Estimated by a model fitted to DFT

With ML-r2SCAN, we obtain for Si_i [-2] in YOF (rhombohedral) a migration barrier of 2.11 eV.

With ML-predicted r²SCAN, we obtain for vanadium migration by the interstitial mechanism in GeO2 (P42/mnm) (rutile, charge +2) a migration barrier of 1.21 eV.

With ML-estimated r2SCAN, we obtain for O-site C with an adjacent O vacancy, q = -2 in Y3Al5O12 (Ia-3d) (garnet) a migration energy of 3.52 eV.

With ML-r2SCAN, we obtain for interstitial Pd in the 0 charge state in CaF2 (fluorite-type) a migration barrier of 0.8 eV.

With ML-predicted HSE06, we obtain for diffusing W interstitials carrying total charge +3 in crystalline InGaZnO4, with Ga and Zn ordered in rows a migration energy of 1.38 eV.

Calculations on interstitial Re with charge +1 in Ga2O3 (β-phase) with surrogate r2SCAN yield a migration enthalpy of 1.16 eV.

Calculations on fluorine hopping via vacancies in Al (Fm-3m) (fcc, on Al's site, paired with a vacancy of Al) with estimated r2SCAN yield a migration enthalpy of 0.88 eV.

With ML-HSE06, we obtain for Cl(Ge) diffusing via V(Ge), q = -1 in Ge (Fd-3m) (diamond-cubic) a migration energy of 1.61 eV.